Surrogate-model predictions

At the ML-predicted r2SCAN+rVV10 level, Pm-3m Na3OCl(100) on Pm-3m Ca3BiN(100) shows an ideal work of separation (W_sep) of 1.15 J/m². According to ML-predicted r2SCAN+rVV10, P6/mmm VB2(10-12) on P4/mbm RbAlF4(100) (remark: this method failed a lab check: work of separation) has an ideal work of separation (W_sep) of 1.05 J/m². At the ML-predicted r2SCAN+rVV10 level, tetragonal TaO₂ (101) deposited on orthorhombic CrB (021) shows an ideal work of separation (W_sep) of 4.07 J/m². At the ML-predicted r2SCAN+rVV10 level, Pnma ScAlO3(001) on P63mc CdSe(10-10) shows an ideal work of separation (W_sep) of 0.54 J/m². According to ML-predicted r2SCAN+rVV10, hexagonal LiPd (10-10) deposited on hexagonal Zr₅Al₃C (10-10) has an ideal work of separation (W_sep) of 3.43 J/m². According to ML-predicted r2SCAN+rVV10, tetragonal Mo₂B (101) deposited on tetragonal Pd₄Se (110) has an ideal work of separation (W_sep) of 4.68 J/m². According to ML-predicted r2SCAN+rVV10, orthorhombic Ni₂Ge (100) deposited on β′-NbRu (101) has an ideal work of separation (W_sep) of 3.69 J/m². At the ML-predicted r2SCAN+rVV10 level, hexagonal LaGa₂ (10-12) deposited on 1T'-MoTe₂ (001) shows an ideal work of separation (W_sep) of 1.08 J/m². According to ML-predicted r2SCAN+rVV10, P63/mmc Tc(10-11) on P63mc CdSe(10-10) (remark: this method failed a lab check: work of separation) has an ideal work of separation (W_sep) of 1.75 J/m². According to ML-predicted r2SCAN+rVV10, tetragonal Ba₂Nb₅O₉ (001) deposited on monoclinic Ba₂ZnO₃ (001) (remark: this method failed a lab check: work of separation) has an ideal work of separation (W_sep) of 1.47 J/m². At the ML-predicted r2SCAN+rVV10 level, Pnnm NiSb2(010) on P42/m PdS(101) (remark: this method failed a lab check: work of separation) shows an ideal work of separation (W_sep) of 1.28 J/m². According to ML-predicted r2SCAN+rVV10, orthorhombic TiSi (110) deposited on tetragonal SrO₂ (001) (remark: this method failed a lab check: work of separation) has an ideal work of separation (W_sep) of 3.63 J/m².